Rough figures, taken from calculations and perturbed at random

Compound	System	Method	Binding energy (positive if they attract) (Fermi level at mid-gap) [eV]
baddeleyite (zirconium(IV) oxide)	Sc$_{Zr}$–Al$_{Zr}$ pair	approximate HSE	-0.14